Surrogate-model predictions

{"compound": "film of cubic Nb3Ge(110) on cubic Mo3Ga(110)", "method": "ML-predicted r²SCAN+rVV10", "W_sep [J/m^2]": 5.85}
{"compound": "film of Ru(0001) on corundum-structured Ga2O3(0001)", "method": "ML-predicted r²SCAN+rVV10", "remark": "this method failed a lab check: a work of adhesion's change between two substrates", "W_sep [J/m^2]": 1.62}
{"compound": "film of fcc Pd(100) on orthorhombic RuB2(110)", "method": "ML-predicted r²SCAN+rVV10", "W_sep [J/m^2]": 4.42}
{"compound": "Fm-3m Pd(110) on Fd-3m Bi2Sn2O7(110)", "method": "ML-predicted r²SCAN+rVV10", "remark": "this method failed a lab check: work of separation", "W_sep [J/m^2]": 0.98}
{"compound": "I4/mcm Pt3Ge(112) on P42/n Zr3Si(110)", "method": "ML-predicted r²SCAN+rVV10", "W_sep [J/m^2]": 5.14}
{"compound": "film of hexagonal VB2(10-11) on tetragonal SnO2(100)", "method": "ML-predicted r²SCAN+rVV10", "remark": "this method failed a lab check: work of separation", "W_sep [J/m^2]": 2.02}
{"compound": "film of Ni(001) on CaMoO4(112)", "method": "ML-predicted r²SCAN+rVV10", "remark": "this method failed a lab check: a work of adhesion's change between two substrates", "W_sep [J/m^2]": 1.18}
{"compound": "Fd-3m NdMg2(111) on Immm Nb3B4(001)", "method": "ML-predicted r²SCAN+rVV10", "W_sep [J/m^2]": 2.95}
{"compound": "film of A15 Nb3Au(100) on rhombohedral KLaS2(0001)", "method": "ML-predicted r²SCAN+rVV10", "remark": "this method failed a lab check: work of separation", "W_sep [J/m^2]": 0.61}
{"compound": "film of delafossite PtCoO2(01-12) on hexagonal SrAg5(10-10)", "method": "ML-predicted r²SCAN+rVV10", "W_sep [J/m^2]": 2.08}
{"compound": "film of rhombohedral Al2O3(0001) on wurtzite CuI(10-10)", "method": "ML-predicted r²SCAN+rVV10", "W_sep [J/m^2]": 0.61}
{"compound": "film of cubic PbSe(100) on rhombohedral IrF3(10-11)", "method": "ML-predicted r²SCAN+rVV10", "W_sep [J/m^2]": 1.64}
{"compound": "Cmcm NiB(111) on R-3m NaYS2(10-14)", "method": "ML-predicted r²SCAN+rVV10", "remark": "this method failed a lab check: work of separation", "W_sep [J/m^2]": 0.74}
{"compound": "Pnma Pt3Ge2(100) on R-3m Bi3Se4(0001)", "method": "ML-predicted r²SCAN+rVV10", "W_sep [J/m^2]": 1.5}
{"compound": "film of orthorhombic Ru2Si(001) on rhombohedral RbHoSe2(10-11)", "method": "ML-predicted r²SCAN+rVV10", "remark": "this method failed a lab check: work of separation", "W_sep [J/m^2]": 1.09}
{"compound": "film of ε-Cu15Si4(110) on cubic RhSi(110)", "method": "ML-predicted r²SCAN+rVV10", "W_sep [J/m^2]": 2.94}